Approximate values: calculated results with some random noise added.

For a C–Si defect pair (C$_{N}$–Si$_{N}$) in beta-trisilicon tetranitride (remark: the host may rearrange around C_N–Si_N(+4); C_N–Si_N(+4) may not be converged; the host may rearrange around C_N–Si_N(+2)), approximate DFT-HSE06 gives the E$_{c}$ − ε(2+/4+) as about 6.02 eV.
The approximate DFT-HSE06 data give the donor ionization energy (0/+) for Ba on Hf's site next to Si on Hf's site in monoclinic HfO2 (P21/c) (remark: the host may rearrange around Ba_Hf–Si_Hf(+1); a lower state of Ba_Hf–Si_Hf(+1) may be missing; the host may rearrange around Ba_Hf–Si_Hf(0)) as about 5.14 eV.
We report the approximate DFT-HSE06 E$_{c}$ − ε(0/2+) for N on O's site next to a vacancy of In in bixbyite In2O3 (Ia-3) as 0.27 eV.
If you need the E$_{c}$ − ε(4−/3−) for a B–N defect pair (B$_{Ge}$–N$_{Ge}$) in germanium, approximate DFT-HSE06 gives about 0.20 eV.
Approximate DFT-HSE06 puts the donor ionization energy (0/+) for a C–Y defect pair (C$_{O}$–Y$_{Hf}$) in hafnium(IV) oxide (Pca2$_{1}$, #29) at 3.06 eV.
